# Machine-learning estimates for possibly hypothetical materials (not calculations)

## KSiTe3 in P-31m, #162, Te monovacancy
ML-r2SCAN+rVV10 with HSE06 band edges results
remark: further charges may be stable
ε(0/1+) − Ev: 0.25 eV

## ScOF in Pmmn
ML-r2SCAN+rVV10 results
electron effective mass m*: 2.21 m_0

## In2AlN3 in Cmc21, #36, antisite N on the In sublattice
ML-HSE06 results
remark: further charges may be stable
ε(0/1+) − Ev: 1.36 eV

## amorphous Sn48In30Ge22 oxide
ML-r2SCAN+rVV10 results
remark: a learned potential made the glass
formation energy per atom (E_form): -1.75 eV/atom

## amorphous ZrO2 with a largely disordered CaSr overlayer
ML-r²SCAN results
remark: a learned potential made the glass
work of adhesion Wad for rigid separation: 3.63 J m⁻²

## amorphous Zr75Al25 oxynitride with 44% N
ML-r2SCAN+rVV10 results
remark: a learned potential made the glass
formation energy per atom (E_form): -2.64 eV/atom

## SrSn4 in R-3m
ML-r²SCAN results
ωp: 3.77 eV

## Cu2HgGeS4 in I-42m, #121, Be on the Hg site, in the growth that favours it most
ML-r2SCAN with HSE06 band edges results
remark: further charges may be stable
E_form (EF at midgap): 0.30 eV

## strontium cyanamide in R-3m, #166, Pd on the Sr site
ML-r2SCAN with HSE06 band edges results
remark: further charges may be stable
ε(0/1+) − Ev: 0.65 eV

## In2Pt4Cu3 in P3m1, #156
ML-r²SCAN results
formation energy from the elements: -0.31 eV/atom

## a-Al–Sn–Ta–O (23.5 at.% Al, 10.3 at.% Sn, 2.9 at.% Ta and 63.2 at.% O)
ML-r2SCAN+rVV10 results
remark: a learned potential made the glass
modulus of elasticity in tension: 151 GPa

## junction between Hg0.3125Zn0.6875Se0.875Te0.125 and GaAsSb (Sb content 6.25%) grown on ZnTe(001)
ML-HSE06+SOC results
remark: this method failed a lab check
CBO (second layer relative to the first layer): -0.02 eV

## Ba3In2O6 in I4/mmm, #139, Tb on the In site, in the growth that favours it most
ML-r2SCAN with HSE06 band edges results
remark: further charges may be stable
E_form (EF at midgap): 0.11 eV

## amorphous Nb56Al34Ta10 oxide
ML-r2SCAN+rVV10 results
remark: a learned potential made the glass
formation energy per atom (E_form): -2.96 eV/atom

## Ta16GaSi3Ge in P-31c, #163, (10-10) surface
ML-r²SCAN results
surface energy γ: 2.49 J m⁻²

## Pd6CuGa5 in Immm, #71
ML-r²SCAN results
estimated energy band gap: 0.00 eV